Estimated by a model fitted to DFT

estimated r2SCAN+rVV10 gives Pm-3m TmIn3(100) on Fm-3m Cu(100) a work of separation of 2.55 J/m².

estimated r2SCAN+rVV10 predicts that Pm-3m HfRu(100) on Pnma Bi2S3(100) (remark: this method failed a lab check: work of separation) has a work of separation of 2.93 J/m².

estimated r2SCAN+rVV10 predicts that Pbcn W2C(010) on I4/mmm WSi2(110) has a work of separation of 4.79 J/m².

estimated r2SCAN+rVV10 gives zirconium nitride (100) (Fm3̄m) covered by molybdenum disilicide (110) (I4/mmm) a work of separation of 2.39 J/m².